Estimates, from a fitted model

Table. ML-estimated bulk modulus [GPa].
F0.75I0.25S1.9: 11.1
Ba2MnV2O8: 72
K2MgGeO4: 59
EuWO3: 174
Sc9Te5: 69
BaMg(MoO3)2: 165
OsCl4: 14.0
LuMnVS5: 55
Zn0.05Ni0.95 (Im-3m): 183
Ti1.88Ni0.12: 105
NdFeSbO0.9F0.1: 83
Nb3Rh0.84Au0.16: 221
FeBi3H7N4BrO4: 41.1
Ba6Sr5Li3F25: 60
GeBiIO2 (I4/mmm): 47.5
PdCl (Fm-3m): 43.1